Surrogate-model predictions

* monoclinic ZrO₂ [P2₁/c, No. 14], Cl–P complex (Cl_O–P_O): ML-predicted HSE06 hybrid DFT pair binding energy (isolated defects minus complex) for Fermi level in the middle of the gap 0.51 eV
* CaF2 [Fm-3m], Sn migration by the interstitial mechanism, fluorite-type, charge 0: surrogate HSE06 hybrid DFT migration barrier 0.79 eV
* sphalerite (ZnS), O–Cl complex (O_S–Clᵢ): ML-estimated HSE06 hybrid DFT (remark: shallow levels aren't counted) transition level ε(1+/0) measured down from the CBM 2.26 eV
* C-type Y₂O₃, Zn–Co complex (Zn_Y–Coᵢ): ML-HSE06 hybrid DFT pair binding energy (isolated defects minus complex) for Zn_Y′′′ + Coᵢ× ⇌ (Zn_Y–Coᵢ)′′′ 0.97 eV
* diamond cubic Si [Fd3̄m, No. 227], P–Cu complex (P_Si–Cuᵢ): ML-predicted HSE06 hybrid DFT pair binding energy (isolated defects minus complex) for P_Si• + Cuᵢ× + e⁻ ⇌ (P_Si–Cuᵢ)× 0.45 eV
* wurtzite GaN, Sn–Be complex (Sn_Ga–Beᵢ): ML-predicted HSE06 hybrid DFT pair binding energy (isolated defects minus complex) for Fermi level at the conduction band minimum 0.06 eV
* rutile GeO₂, Fe–vacancy complex (Fe_Ge–v_O): surrogate HSE06 hybrid DFT (remark: shallow levels aren't counted) transition level ε(0/1−) measured from the VBM 3.01 eV
* YF₃ [Pnma, No. 62], interstitial Cd diffusion, orthorhombic, net charge 0: surrogate HSE06 hybrid DFT migration barrier 0.56 eV
* monoclinic Ga₂O₃, Cl–Be complex (Cl_O–Beᵢ): ML-estimated HSE06 hybrid DFT (remark: shallow levels aren't counted) transition level ε(3+/1+) measured from the VBM 3.67 eV
* wurtzite AlN, Mn–Ti complex (Mn_Al–Ti_Al): ML-predicted HSE06 hybrid DFT (remark: shallow levels aren't counted) transition level ε(0/1−) measured from the VBM 4.03 eV
* hafnon (HfSiO₄), Sn–K complex (Sn_Si–Kᵢ): ML-HSE06 hybrid DFT pair binding energy (isolated defects minus complex) for Fermi level at the valence band maximum 0.02 eV
* Cu2O [Pn-3m], Fe migration by the interstitial mechanism, cuprite, charge +2: surrogate r2SCAN meta-GGA migration barrier 0.6 eV
* Ge-I, Co–H complex (Coᵢ–Hᵢ): estimated HSE06 hybrid DFT pair binding energy (isolated defects minus complex) for Coᵢ• + Hᵢ′ ⇌ (Coᵢ–Hᵢ)× 0.98 eV
* HfZrO4 [Pc], Ga on Zr's site next to interstitial Mn, an ordered alloy: ML-estimated HSE06 hybrid DFT (remark: shallow levels aren't counted) transition level ε(2−/4−) measured from the VBM 5.46 eV
* HfO₂ [Pca2₁, No. 29], In–Cu complex (In_Hf–Cuᵢ): ML-HSE06 hybrid DFT pair binding energy (isolated defects minus complex) for In_Hf′ + Cuᵢ• ⇌ (In_Hf–Cuᵢ)× 0.4 eV
* wurtzite ZnO [P6₃mc, No. 186], Ga–Ta complex (Ga_Zn–Ta_Zn): ML-HSE06 hybrid DFT pair binding energy (isolated defects minus complex) for neutral pair from neutral constituents -0.48 eV
* GaSb [F4̄3m, No. 216], interstitial Hf diffusion, zinc-blende, doubly positive: estimated r2SCAN meta-GGA migration barrier 1.6 eV
* TiO₂ [P4₂/mnm, No. 136], v_Ti-mediated As_Ti diffusion, rutile, triply negative: ML-HSE06 hybrid DFT migration barrier 1.82 eV
* low quartz (SiO₂), Br–O complex (Br_O–O_Si): ML-HSE06 hybrid DFT (remark: shallow levels aren't counted) transition level ε(1+/0) measured from the VBM 3.11 eV
* InGaZnO4 [P2/m], Be on Ga's site next to Sc on In's site, an ordered alloy: ML-HSE06 hybrid DFT (remark: shallow levels aren't counted) transition level ε(1+/0) measured from the VBM 0.3 eV
* hexagonal La₂O₃, Nb–O complex (Nb_La–Oᵢ): ML-estimated HSE06 hybrid DFT pair binding energy (isolated defects minus complex) for Nb_La•• + Oᵢ× ⇌ (Nb_La–Oᵢ)•• 0.23 eV
* rhombohedral LaAlO₃, C–N complex (C_O–N_O): estimated HSE06 hybrid DFT (remark: shallow levels aren't counted) transition level ε(1+/1−) measured from the VBM 3.3 eV
* corundum (Al₂O₃), Ba–Si complex (Ba_Al–Si_O): ML-estimated HSE06 hybrid DFT (remark: shallow levels aren't counted) transition level ε(5+/3+) measured from the VBM 2.15 eV
* α-SnO [P4/nmm, No. 129], Zr–C complex (Zr_Sn–Cᵢ): ML-HSE06 hybrid DFT pair binding energy (isolated defects minus complex) for Zr_Sn× + Cᵢ•• ⇌ (Zr_Sn–Cᵢ)•• 0.32 eV